Properties predicted by machine learning

- β-Ga2O3(100) covered by GdSi: ML-DFT (r2SCAN) interface energy -3.3 J/m²
- PdSi on diamond(110): ML-DFT (r2SCAN) interface energy 3.9 J/m²